{"compound": "HfSnSi2O7", "space_group": "C2", "system": "O vacancy", "method": "ML-DD-RSH-CAM", "remark": "further charges may be stable", "trap level Et − Ev (0/1-) [eV]": 3.22}
{"compound": "Ca5Ga9AgRu6O", "space_group": "P-3m1", "method": "ML-DFT (r2SCAN)", "bulk modulus [GPa]": 92}